Output of a DFT surrogate for materials that may not exist:

formula & space group & case & method & remark & result \\
\hline
Ca2Sc3Bi4 & P21/c & - & ML-r²SCAN+rVV10 & - & elastic shear modulus 32.0 GPa \\
strontium lithium manganese oxide SrLi$_{3}$Mn$_{4}$O$_{8}$ & P2$_{1}$, #4 & - & ML-r²SCAN+U & - & effective mass of electrons 7.7 m0 \\
C15H18N2 & P-1 & - & ML-r²SCAN+rVV10 & - & m$_{h}$ 7.6 m0 \\
R-3m RbHoO2(0001) on R-3m BaGeF6(11-20) & - & - & ML-r²SCAN+rVV10 & this method failed a lab check & ideal work of separation (W$_{sep}$) 0.21 J/m^2 \\
amorphous Sb18As25Te8Se49 & - & - & ML-hybrid DFT (HSE06) & a learned potential made the glass & estimated electronic gap not counting tail states 1.85 eV \\
TiZn$_{3}$/α-Ga$_{2}$O$_{3}$ (0001) stack & - & - & ML-DFT (r2SCAN) & - & areal energy density of the interface -1.94 J/m^2 \\
amorphous Ge89Mg6Al5 oxynitride with 20% N & - & - & ML-DFT (r2SCAN) & a learned potential made the glass & energy of formation per atom -1.83 eV per atom \\
iron copper silicide Fe$_{3}$CuSi$_{4}$ & P1, #1 & (1$\bar{2}$0) slab & ML-DFT (r2SCAN) & - & γ$_{surf}$ 1.91 J/m^2 \\